Surrogate-model predictions

surrogate r²SCAN+rVV10 gives CrB-type TaB(001)/hexagonal BN(0001) (remark: this method failed a lab check: work of separation) a work per unit area to separate the interface into two free surfaces of 0.76 J/m².
surrogate r²SCAN+rVV10 gives monoclinic As2Te3(100)/tetragonal AgLaOS(001) a work per unit area to separate the interface into two free surfaces of 0.65 J/m².
surrogate r²SCAN+rVV10 predicts that orthorhombic Cr3C2(001)/cubic LaAlO3(100) (remark: this method failed a lab check: work of separation) has a work per unit area to separate the interface into two free surfaces of 2.3 J/m².
surrogate r²SCAN+rVV10 gives tetragonal TiAl(001)/monoclinic TaON(11-1) (remark: this method failed a lab check: work of separation) a work per unit area to separate the interface into two free surfaces of 3.79 J/m².
surrogate r²SCAN+rVV10 predicts that tetragonal TaO2(101)/B1 MgO(100) (remark: this method failed a lab check: work of separation) has a work per unit area to separate the interface into two free surfaces of 1.13 J/m².
surrogate r²SCAN+rVV10 predicts that tetragonal AgYTe2(100)/orthorhombic InBr(010) has a work per unit area to separate the interface into two free surfaces of 0.26 J/m².
surrogate r²SCAN+rVV10 gives TiSi2(001) (Cmcm)/antifluorite Rh2P(100) a work per unit area to separate the interface into two free surfaces of 4.79 J/m².
surrogate r²SCAN+rVV10 gives Pnma NiGe(001) on Fm-3m Rb2TeCl6(100) (remark: this method failed a lab check: work of separation) a work per unit area to separate the interface into two free surfaces of 0.28 J/m².
surrogate r²SCAN+rVV10 predicts that Pmn21 Ag3PS4(100) on Pnma BiF3(010) has a work per unit area to separate the interface into two free surfaces of 0.36 J/m².
surrogate r²SCAN+rVV10 gives Fd-3m ZrMo2(100) on P63/mmc Pt2Si3(10-10) a work per unit area to separate the interface into two free surfaces of 4.31 J/m².
surrogate r²SCAN+rVV10 gives tetragonal MoO2(101)/orthorhombic Nb2B3(010) a work per unit area to separate the interface into two free surfaces of 3.52 J/m².
surrogate r²SCAN+rVV10 gives P63/m Nb3Se4(11-20) on Fm-3m Cu(100) a work per unit area to separate the interface into two free surfaces of 1.29 J/m².